README: all listed values are machine-learned estimates of what the stated method would give and should not be cited as calculations or measurements. Some random noise has been added.

Here the interfacial segregation energy for B substituting for Si at the interface of Si (001) with an overlayer of V2H (remark: an idealized interface) is given by ML-DFT-r2SCAN as -0.6 eV.
The predicted relaxed work of separation for In (101)/CoSi2 (110) with H at a dose of 1.1e15 cm^-2 between film and substrate (remark: this method has passed no lab check, and failed one on pairs that react), using ML-r²SCAN+rVV10, is about 0.8 J m⁻².
In ML-r²SCAN+rVV10, the film-substrate work of separation (including relaxation, with the impurity remaining on the surface where it is more stable) associated with a layer of Pb (111) on a substrate of Ti-terminated Ti5Si3 (10-11) with 1.2e15 S atoms per square centimetre sandwiched between them (remark: this method has passed no lab check, and failed one on pairs that react) is 1.1 J m⁻².
Note on Al3Sc (111) in contact with C49-type TiSi2 (111) across an interface containing an amount of S equivalent to 0.38 ML (remark: not checked against measurements): relaxed interfacial work of separation with ML-DFT-r2SCAN is 0.9 J m⁻².
Q: What is the ML-DFT-HSE06 E_bind for neutral defects (positive if bound) for the oxygen-iron pair (O_i–Fe_i) in molybdenite (MoS2) (P63/mmc)? A: 0.8 eV.
The trapping energy (energy released when the neutral cluster binds one more neutral interstitial) that ML-DFT-HSE06 assigns to one Li atom in an interstitial position added to the vacancy-dopant cluster B4V in Ge (germanium) is 2.04 eV.
Question: For a Ba–Sb defect pair (Ba_In–Sb_O) in bixbyite In2O3, what is the binding energy (positive if they attract) (between neutral defects) in ML-DFT-HSE06? Answer: about 1.2 eV.
Note on a substitutional Bi atom at the interface of a-Nb0.9Ti0.1O2.45 on SiGe (001) (remark: an idealized interface; a learned potential made the glass): interfacial segregation energy (energy at the preferred interface site, taking the semiconductor interior as zero) with ML-DFT-r2SCAN is about -1.4 eV.
For the binding energy Eb for neutral pair from neutral constituents (positive = bound) for interstitial N next to interstitial Pt in wurtzite GaN (P63mc), the ML-DFT-HSE06 value is about 2.43 eV.
Using ML-DFT-HSE06, we find that the complex binding energy (neutral defects, energy released on pairing) for a substitutional vanadium atom complexed with a substitutional oxygen atom in diamond-cubic Ge is about 2.33 eV.
Next is the $\mathrm{Ti_{La}}$–$\mathrm{Ru_{La}}$ complex in rhombohedral LAO, where ML-DFT-HSE06 puts the pair binding energy (positive if bound) for neutral pair from neutral constituents at about 1.09 eV.
The table lists the ML-DFT-r2SCAN dopant segregation energy (positive if the dopant prefers the semiconductor interior to every interface site) for an extra Hf atom between lattice sites in the interfacial region of ErBi/Si (111) (remark: an idealized interface) as -2.3 eV.
If you need the interfacial segregation energy for a-Lu0.8Ti0.2O1.6 on Si (001) with interstitial Li at the interface (remark: an idealized interface; a learned potential made the glass), ML-DFT-r2SCAN gives -1.24 eV.
For a system consisting of a Cl interstitial defect neighboring a Li substitutional on Sr in tetragonal O3SrTi, the ML-DFT-HSE06 binding energy Eb (neutral defects, energy cost of separating the pair) is 2.61 eV.
